Estimated by a model fitted to DFT

cubic Ir(110)/cubic NbRh3(110) by ML-estimated r2SCAN+rVV10 => work of separation 7.1 J/m²
tetragonal NbAs(001)/cubic NbRh3(110) by ML-estimated r2SCAN+rVV10 => work of separation 4.7 J/m²
P-6m2 LiPd(10-10) on P3121 GeO2(10-11) by ML-estimated r2SCAN+rVV10 (remark: this method failed a lab check: work of separation) => work of separation 2.5 J/m²
Im-3m Ta(110) on Pmmn RuB2(110) by ML-estimated r2SCAN+rVV10 => work of separation 5.4 J/m²